Yb6Gd2Al15Au9 (P-4m2) by ML-r2SCAN, quasi-harmonic to first order -> mean linear thermal expansion at 300 K by r2SCAN 11.6 10⁻⁶/K
Co6In2B (Fm-3m) by ML-r2SCAN, quasi-harmonic to first order -> mean linear thermal expansion at 300 K by r2SCAN 16.5 10⁻⁶/K